Estimated by a model fitted to DFT

Within surrogate r2SCAN+rVV10, Ca (111) deposited on Pb-terminated PbTiO₃ (100) (remark: this method failed a lab check: a work of adhesion's change between two substrates) is found to have a reversible work per unit area to separate the interface into two free surfaces of 0.97 J/m².

hexagonal MoN (101̄0) on orthorhombic PbBi₂S₄ (001) was studied in surrogate r2SCAN+rVV10 (remark: this method failed a lab check: work of separation), where its work per unit area to separate the interface into two free surfaces equals 1.5 J/m².

rhombohedral KTbS₂ (101̄4) on tetragonal Ba₃TiS₅ (001) was studied in surrogate r2SCAN+rVV10, where its work per unit area to separate the interface into two free surfaces equals 0.65 J/m².

R-3m LiPb(01-12) on Pm-3n Nb3Te(110) was studied in surrogate r2SCAN+rVV10, where its work per unit area to separate the interface into two free surfaces equals 2.18 J/m².